Note: every value here is a machine-learned estimate of the named method's result; none was calculated or measured. Some random noise has been added.

System: the germanium–titanium complex (Ge_Y–Tiᵢ) in C-type Y₂O₃; functional: ML-HSE06; binding energy (positive if they attract) (between neutral defects): about 3.4 eV.
For an overlayer of Al(111) on AlN(101̄0) (wurtzite type) with 11.3 atoms of B per square nanometre at the buried interface (remark: not checked against measurements), ML-r²SCAN gives the separation energy per unit area (after relaxation, impurity kept on the side that minimizes the energy) as 2.5 J m-2.
The ML-HSE06 result for the sequential binding energy (energy with which the preformed neutral cluster holds one further neutral interstitial) of an interstitial Ag atom attached to the vacancy-dopant cluster Bi4V in Ge (germanium) is 0.80 eV.
For the binding energy (positive if they attract) (between neutral defects) for the (Ag_i–Nb_Si) defect complex in alpha-quartz silicon dioxide, the ML-HSE06 value is about 0.8 eV.
